Estimated by a model fitted to DFT

crystal  symmetry  system  functional  remark  result
In2O3  Ia-3  Sb in interstitial configuration in the -1 charge state, bixbyite  ML-predicted r2SCAN  -  rate-limiting migration barrier 1.46 eV
zinc-blende GaAs  -  C on Ga's site next to Cl on As's site  surrogate HSE06  shallow levels aren't counted  thermodynamic charge transition level (+1/0) from the valence band 1.07 eV